These calculated values have been blurred a little, so none is exact

Compound	Space group	System	Theory	Remark	Migration barrier for 3D diffusion [eV]
CaF2	Fm-3m	Sn migration by the interstitial mechanism, fluorite-type, charge +2	approximate r2SCAN	r2SCAN's barrier changed by -0.37 eV from the smaller supercell to the larger, so it may not be converged in the cell's size	2.76
zincblende zinc telluride	F-43m	diffusion of interstitial vanadium, doubly positive, unpaired electrons: 3	approximate r2SCAN	The search reached its limit of time before it had tried every likely hop, so a lower path is likelier than usual	1.44
corundum alumina	R-3c	diffusion of interstitial P, net charge +5	approximate r2SCAN	r2SCAN's barrier changed by +0.91 eV from the smaller supercell to the larger, so it may not be converged in the cell's size	3.82
zincblende indium phosphide	F-43m	diffusion of interstitial La, triply positive	approximate r2SCAN	-	0.52
zincblende boron nitride	F-43m	diffusion of interstitial C, net charge 0	approximate HSE06	-	1.98